Surrogate-model predictions

Compound & Method & Remark & Work of separation [J/m^2] \\
\hline
orthorhombic Gd3NbO7(100)/pyrochlore La2Zr2O7(110) interface & estimated r2SCAN+rVV10 & - & 2.05 \\
L21 Co2FeAl(111)/antiperovskite Ti3AlN(111) interface & estimated r2SCAN+rVV10 & - & 4.72 \\
bcc Na(111)/hexagonal Zr(0001) interface & estimated r2SCAN+rVV10 & - & 1.21 \\
fcc Al(110)/orthorhombic Ag5SbS4(010) interface & estimated r2SCAN+rVV10 & this method failed a lab check: work of separation & 1.36 \\
R32 Ni3Se2(10-11) on Pnma FeB(210) & estimated r2SCAN+rVV10 & - & 1.92 \\
orthorhombic CrB(010)/tetragonal AgGaS2(101) interface & estimated r2SCAN+rVV10 & this method failed a lab check: work of separation & 2.39 \\
cubic LaSb(100)/cubic BP(111)B interface & estimated r2SCAN+rVV10 & this method failed a lab check: work of separation & 1.18 \\
tetragonal BaCu2O2(101)/rock-salt NiO(100) interface & estimated r2SCAN+rVV10 & - & 0.87 \\